Estimates, from a fitted model

For each compound: ML-estimated thermal conductivity [W/(m K)]; ML-estimated Debye temperature [K]; ML-estimated bulk modulus K [GPa]; ML-estimated thermal expansion coefficient α [10⁻⁶ K⁻¹]; ML-estimated average volume per atom [Å³ per atom]
MnMg2Sb2, 2.62 240 39.0 15 25
Ca2.958Mn0.0007Sr0.0023Fe0.099Al1.94Si3O12, 7.3 820 168 6.6 10.4
Yb3Sc5O12, 5.2 530 174 7.6 12.3
CaGaF5, 3.41 400 62 9 13.9
ZrCuSb2, 17.6 270 91 13 21
Sr4GdB3O10, 1.53 410 91 9 13.6
Mn0.38Cd0.62Te, 1.48 160 36.9 7.0 32
Ni3N3.71O0.066S0.154, 16.0 520 177 11 9.7
Yb2Ge2Se7, 1.03 190 41.5 11 26
Al2Si2O7 [P41], 6.9 770 137 4.6 11.1
Sr2I1.9Cl0.1O, 1.07 160 27.3 25 31
Sn0.99Ta0.01O2, 78 550 211 3.8 11.8
GeS0.25Se0.75, 1.40 230 37.3 14 22
Bi1.96Tb0.04Se3, 0.91 180 40.7 15 28
Zr0.79Ti0.21CoSb, 11.6 390 133 9 18.3
Sc2Mn3Ge2O13, 5.1 620 182 6.5 10.4
Al3AsSe3, 2.59 290 45.1 9 24
AsCoHf2, 12.7 310 155 9 17.1
Ti6Sn3Sb4Pd9, 4.49 220 120 14 17.5
Na4Be2Ni3F14, 2.29 450 58 19 11.5
Rb2TeCl4, 0.51 150 12.4 40 33
Cs3Al2I6F3, 0.465 110 11.5 34 37
Cr1.45CuSn0.55S4, 1.42 320 84 11 18.0
Co0.996Sc0.004O [P63mc], 9.4 430 154 10 10.3